Surrogate-model predictions

Within ML-HSE06, the C-vacancy pair (C_{O}–V_{Ga}) in beta-Ga₂O₃ is found to have a binding energy (positive if they attract) (C_O(+4) + v_Ga(0) → C_O–v_Ga(+4)) of 7.1 eV.
Within ML-predicted HSE06, the Sn-Te pair (Sn_{Si}–Te_{O}) in alpha-quartz SiO₂ [P3₂21, No. 154] is found to have a binding energy (positive if they attract) (Sn_Si(0) + Te_O(0) → Sn_Si–Te_O(0)) of 0.67 eV.
Feᵢ diffusion in corundum Al₂O₃ (charge state +1) was studied in surrogate HSE06, where its migration barrier equals 2.67 eV.
Ti migration by the interstitial mechanism in SiC [P63mc] (4H, charge +4) was studied in surrogate HSE06, where its migration barrier equals 2.52 eV.
Hf on C's site next to S on C's site in C [Fd-3m] was studied in surrogate HSE06 (remark: shallow levels aren't counted), where its transition level above valence band (+2/+1) equals 2.4 eV.
The Sr-W pair (Sr_{Hf}–W_{Hf}) in orthorhombic HfO₂ [Pca2₁, No. 29] was studied in ML-predicted HSE06, where its binding energy (positive if they attract) (between neutral defects) equals 5.13 eV.
The F-Zn pair (F_{O}–Zn_{Sn}) in alpha-SnO [P4/nmm, No. 129] was studied in ML-HSE06 (remark: shallow levels aren't counted), where its transition level above valence band (0/-1) equals 0.23 eV.
Within estimated HSE06, Na on Si's site next to Se on N's site in β-Si3N4 [P63/m] is found to have a binding energy (positive if they attract) (Fermi level at the valence band's top) of 1.3 eV.
Cd on Ge's site next to interstitial Ni in α-quartz GeO2 [P3121] was studied in ML-HSE06 (remark: shallow levels aren't counted), where its transition level above valence band (+2/+1) equals 0.41 eV.
Within ML-estimated HSE06, In on Hf's site next to Y on Hf's site in HfSiO4 [I41/amd] is found to have a binding energy (positive if they attract) (between neutral defects) of 0.34 eV.
The Au-Sn pair (Au_{Si}–Sn_{Si}) in diamond cubic Si [Fd3̄m, No. 227] was studied in estimated HSE06, where its binding energy (positive if they attract) (Au_Si(+1) + Sn_Si(0) → Au_Si–Sn_Si(+1)) equals 0.29 eV.
The Ni-Ni pair (Niᵢ–Niᵢ) in wurtzite GaN was studied in ML-predicted HSE06, where its binding energy (positive if they attract) (Fermi level at mid-gap) equals 0.07 eV.
The Pt-Co pair (Pt_{Ge}–Coᵢ) in diamond-cubic Ge [Fd3̄m, No. 227] was studied in ML-HSE06 (remark: shallow levels aren't counted), where its transition level above valence band (0/-1) equals 0.51 eV.
As migration by the vacancy mechanism in ZrO2 [P21/c] (monoclinic, on O's site, paired with a vacancy of O, charge +1) was studied in ML-HSE06, where its migration barrier equals 2.55 eV.
Within ML-HSE06, the W-Be pair (W_{Hf}–Beᵢ) in monoclinic ordered Hf₀.₅Zr₀.₅O₂ [Pc, No. 7] (an ordered alloy) is found to have a binding energy (positive if they attract) (W_Hf(+1) + Be_i(+2) → W_Hf–Be_i(+3)) of 0.04 eV.
Na on Ga's site next to interstitial K in InGaZnO4 [P2/m] (an ordered alloy) was studied in estimated HSE06 (remark: shallow levels aren't counted), where its transition level below conduction band (0/-1) equals 2.29 eV.
Within ML-estimated HSE06, the S-Cu pair (S_{P}–Cuᵢ) in zinc-blende InP [F4̄3m, No. 216] is found to have a binding energy (positive if they attract) (S_P(+1) + Cu_i(+1) + 2 e⁻ → S_P–Cu_i(0)) of -0.28 eV.
Brᵢ diffusion in wurtzite BeO (charge state +1) was studied in ML-estimated r2SCAN, where its migration barrier equals 1.86 eV.
Within ML-HSE06, the vacancy-Cu pair (V_{B}–Cuᵢ) in c-BN (remark: shallow levels aren't counted) is found to have a transition level below conduction band (+1/0) of 4.48 eV.
Within ML-estimated r2SCAN, Siᵢ diffusion in ordered zinc-blende In₀.₅Ga₀.₅As (charge state +4) is found to have a migration barrier of 1.42 eV.
Within surrogate HSE06, F on O's site next to S on O's site in bixbyite In2O3 [Ia-3] is found to have a binding energy (positive if they attract) (F_O(+1) + S_O(+6) → F_O–S_O(+7)) of -1.48 eV.
The Mg-Cr pair (Mg_{Ti}–Crᵢ) in tetragonal SrTiO₃ [I4/mcm, No. 140] was studied in estimated HSE06 (remark: shallow levels aren't counted), where its transition level above valence band (-1/-2) equals 3.3 eV.
Within ML-estimated r2SCAN, vanadium migration by the interstitial mechanism in ZnO [P63mc] (wurtzite, charge +4) is found to have a migration barrier of 1.45 eV.